Estimated by a model fitted to DFT

{"compound": "c-BN", "system": "Li_i-Mo_B complex", "method": "estimated HSE06", "binding energy of the complex (Mo_B^1- + Li_i^1- ⇌ (Mo_B–Li_i)^2-, isolated defects minus complex) [eV]": 2.39}
{"compound": "MgO", "system": "interstitial chlorine (Cl_i) diffusion, q=+3", "method": "ML-predicted r2SCAN", "migration barrier [eV]": 1.68}
{"compound": "alpha-Al2O3", "system": "Li_i-C_O complex", "method": "estimated HSE06", "binding energy of the complex (C_O^6+ + Li_i^1+ ⇌ (C_O–Li_i)^7+, isolated defects minus complex) [eV]": -1.95}
{"compound": "ZrHfO4", "space_group": "#7", "system": "P_Zr-Fe_Zr complex, an ordered alloy", "method": "surrogate HSE06", "binding energy of the complex (Fe_Zr^2- + P_Zr^3- ⇌ (Fe_Zr–P_Zr)^5-, isolated defects minus complex) [eV]": -0.36}
{"compound": "4H-SiC", "system": "Li_i-v_C complex", "method": "ML-HSE06", "binding energy of the complex (v_C^2+ + Li_i^1+ ⇌ (v_C–Li_i)^3+, isolated defects minus complex) [eV]": -0.09}
{"compound": "β-Ga2O3", "space_group": "#12", "system": "Ni_i-Zn_Ga complex", "method": "ML-estimated HSE06", "remark": "shallow levels aren't counted", "trap level Et − Ev (2+/1+) [eV]": 0.22}
{"compound": "GaN", "system": "O_i-Fe_Ga complex", "method": "ML-predicted HSE06", "binding energy of the complex (Fe_Ga^0 + O_i^0 ⇌ (Fe_Ga–O_i)^0, isolated defects minus complex) [eV]": 0.21}
{"compound": "wurtzite ZnO", "space_group": "P63mc", "system": "Ta on Zn's site next to interstitial F", "method": "estimated HSE06", "binding energy of the complex (Fermi level at the conduction band minimum, isolated defects minus complex) [eV]": 0.9}
{"compound": "ZnTe", "system": "Fe_Zn-Cl_Te complex", "method": "ML-estimated HSE06", "binding energy of the complex (Fermi level at the conduction band minimum, isolated defects minus complex) [eV]": 0.51}
{"compound": "hexagonal La2O3", "system": "Y_La-Cl_O complex", "method": "ML-predicted HSE06", "remark": "shallow levels aren't counted", "trap level Et − Ev (3+/1+) [eV]": 0.58}
{"compound": "Ge", "system": "interstitial manganese (Mn_i) diffusion, q=0", "method": "surrogate HSE06", "migration barrier [eV]": 0.32}
{"compound": "Cu2O", "space_group": "#224", "system": "C_i-Zr_Cu complex", "method": "surrogate HSE06", "remark": "shallow levels aren't counted", "trap level Et − Ev (1+/0) [eV]": 0.62}
{"compound": "zinc-blende SiGe", "system": "Ni_i-F_i complex, an ordered alloy", "method": "ML-predicted HSE06", "binding energy of the complex (F_i^1+ + Ni_i^0 ⇌ (F_i–Ni_i)^1+, isolated defects minus complex) [eV]": 0.31}
{"compound": "C", "space_group": "Fd-3m", "system": "interstitial K next to interstitial K", "method": "ML-predicted HSE06", "remark": "shallow levels aren't counted", "trap level Et − Ev (2+/0) [eV]": 4.63}
{"compound": "alpha-quartz GeO2", "space_group": "P3121", "system": "C on O's site next to Mg on Ge's site", "method": "estimated HSE06", "binding energy of the complex (Fermi level at the conduction band minimum, isolated defects minus complex) [eV]": -2.31}
{"compound": "orthorhombic Si2N2O", "space_group": "#36", "system": "interstitial iodine (I_i) diffusion, q=+3", "method": "surrogate r2SCAN", "migration barrier [eV]": 1.32}